{"formula": "amorphous Al42Ba24Zr22Si12 oxide", "xc": "ML-r2SCAN meta-GGA", "remark": "a learned potential made the glass", "static dielectric constant": 12}
{"formula": "a-Ta₀.₅₁Si₀.₂₆Zr₀.₂₃O₂.₂₅₅", "xc": "ML-r2SCAN meta-GGA", "remark": "a learned potential made the glass", "static dielectric constant": 14}